Properties predicted by machine learning for possibly hypothetical materials (not first-principles results).

When Ag2InBTe4 [C2] is calculated with ML-r²SCAN, the effective hole mass is 0.48 mₑ.
We ran ML-r²SCAN+rVV10 on C18H15FP4O2 [P-1] and found that its effective hole mass is 10.0 mₑ.
When KOsCl6 [P2/m] is calculated with ML-r²SCAN+rVV10, the effective hole mass is 4.2 mₑ.
When Ag2Li2ZrS4 [C2/m] is calculated with ML-r²SCAN, the effective hole mass is 0.65 mₑ.
When W2MoSe2O4 [P3m1] is calculated with ML-r²SCAN+rVV10, the effective hole mass is 0.94 mₑ.
When Mn2Nb2AgRh3O12 [P1] is calculated with ML-r²SCAN+U, the effective hole mass is 6.4 mₑ.
When Zn2InO4 [P-1] is calculated with ML-r²SCAN, averaged at 300 K, over all directions, the mean hole effective mass mh* is 3.4 mₑ.
When Cs2Co3Te2Se2 [P-3m1] is calculated with ML-r²SCAN, the effective hole mass is 1.78 mₑ.